Formula, Method, Remark, Density ρ [g/cm³]
a-Hf0.69Y0.21Ti0.1Ox, ML-r2SCAN+rVV10, a learned potential made the glass, 8.1
"a-W-Si-O-N (cation ratio W:Si = 58:42, N/(N+O) = 0.06)", ML-r2SCAN+rVV10, a learned potential made the glass, 4.5
"amorphous Pt–Hf–B alloy (54 at.% Pt, 18 at.% Hf and 28 at.% B)", ML-r2SCAN, a learned potential made the glass, 14.9
"a-Ge–Te–Se–S (17 at.% Ge, 21 at.% Te, 43 at.% Se and 19 at.% S)", ML-r2SCAN+rVV10, a learned potential made the glass, 4.2